Calculated results with some random noise added

approximate HSE06 predicts that an O interstitial in monoclinic HfO2 has a ε(0/-2) − E_V of 2.22 eV.